GaAsO3 in P-1 | ML-r2SCAN+rVV10 | hole effective mass: 2.59 m0
ordered Rb₀.₅Na₀.₅GaCl₄ in R-3 | ML-r2SCAN+rVV10 | hole effective mass: 10.5 m0
Na2Li2SnO4 in C2/m | ML-r²SCAN | hole effective mass: 3.5 m0
Ra₂ErWO₆ in C2/m | ML-r²SCAN | hole effective mass: 5.0 m0
K₂USnTe₄ in P2/m | ML-HSE06 with spin-orbit coupling where it matters, averaged at 300 K, over all directions | average effective mass of holes with the HSE06 hybrid functional: 0.86 m0
C₁₆H₁₈ClN₃O in P-1 | ML-r2SCAN+rVV10 | hole effective mass: 10.3 m0
Rb3AsO4 in I4/mmm | ML-r²SCAN | hole effective mass: 6.1 m0
EuFe2O(OH)6·2H2O in P-1 | ML-r2SCAN+rVV10 | hole effective mass: 11.1 m0